monolayer α-In2Se3 (tetrahedral In down) on NbN(100) / ML-r²SCAN+rVV10 with HSE06 band edges (remark: this method failed a lab check) / Schottky barrier Φn 0.00 eV
orthorhombic C3FeRu2Y6Zn3 (No. 47), (021) surface plane / ML-r2SCAN meta-GGA / work function φ 3.20 eV
Rb4SnSiSe6 (P1) / ML-r²SCAN+rVV10 / me* 1.33 m₀
β-Ga0.5Al1.5O3/β-Ga1.75In0.25O3 heterojunction grown on β-Lu2O3(001) / an ML model of a dielectric-dependent hybrid with spin–orbit coupling (remark: this method failed a lab check) / VBO (β-Al1.5Ga0.5O3 − β-In0.25Ga1.75O3) -0.22 eV
AuGa5 (C2/m) / ML-r²SCAN+rVV10 / shear modulus 21.6 GPa
BaScCuS3 (Cmcm) / ML-r2SCAN meta-GGA / total (electronic + ionic) dielectric constant 17.7
amorphous SiO2/HfO2 with an oxide layer of 75% Ti and 25% Sc / ML-r2SCAN meta-GGA (remark: a learned potential made the glass; this method failed a lab check; the HfO2 is largely crystalline) / threshold voltage shift -0.066 V
non-crystalline Te0.38Si0.35Se0.27 / ML-r²SCAN with HSE06's shift (remark: a learned potential made the glass; this method failed a lab check) / predicted Tauc gap 1.57 eV
Cu3NbTe4 (P-43m), Ni on Cu's site / ML-HSE06 hybrid DFT (remark: further charges may be stable) / (+/0) charge transition level above the VBM 0.16 eV
monoclinic Al2Ge4Re3 (No. 12) / ML-GGA-PBEsol / shear modulus 122 GPa
cubic BaSe (barium monoselenide) (No. 225), Eu_{Ba} / ML-HSE06 hybrid DFT (remark: further charges may be stable) / (+/0) charge transition level above the VBM 0.74 eV
monoclinic BiHg2I2 (No. 14), (010) surface plane, from the bulk band edges / ML-HSE06 hybrid DFT / VBM depth below vacuum 5.68 eV
1L WSe2/Cr(110) interface / ML-r²SCAN+rVV10 / rigid work of separation 1.42 J/m²
La0.5Y0.5Al0.5In0.5O3/CaSnO3 heterojunction grown on KTaO3(001) / an ML model of a dielectric-dependent hybrid with spin–orbit coupling (remark: this method failed a lab check) / CBO (CaSnO3 − La0.5Y0.5Al0.5In0.5O3) -2.02 eV
triclinic CaCu2GeSSe3 (No. 2), N_{S}, under the most favorable growth conditions for the defect / ML-r²SCAN with HSE06 band edges (remark: further charges may be stable) / formation energy for EF in the middle of the band gap 2.25 eV
non-crystalline PbBaOx (Pb:Ba = 87:13) / ML-r2SCAN meta-GGA (remark: a learned potential made the glass) / zero-frequency dielectric constant 17.6
Fm-3m Al(100) on P4/nmm Bi2OS2(001) / ML-r²SCAN+rVV10 with HSE06 band edges (remark: this method failed a lab check) / Schottky barrier Φn -0.43 eV
monoclinic CuHfO6V2 (No. 4) / ML-r²SCAN+U (remark: without LO-TO splitting) / highest optical phonon frequency at Γ 707 cm^-1
crystalline OsC on amorphous ZrO2 / ML-r2SCAN meta-GGA (remark: a learned potential made the glass) / unrelaxed work of adhesion 1.83 J/m²
orthorhombic GePdRh (No. 62) / ML-r2SCAN meta-GGA (remark: without LO-TO splitting) / highest optical phonon frequency at Γ 260 cm^-1
Zr5Te4 on AlGaN2(0001) / ML-r²SCAN with HSE06 band edges (remark: this method failed a lab check) / Schottky barrier Φn 0.97 eV
monoclinic O12P2Se2Zn3 (No. 11), O_{i}, under the most favorable growth conditions for the defect / ML-r²SCAN with HSE06 band edges (remark: further charges may be stable) / formation energy for EF in the middle of the band gap 2.09 eV
tetragonal Au4Pd4Ti (No. 139) / ML-r2SCAN meta-GGA / E_f -0.35 eV/atom
monoclinic Fe2O7Si2 (No. 14), (001) surface plane, from the bulk band edges / ML-HSE06 hybrid DFT / VBM depth below vacuum 9.44 eV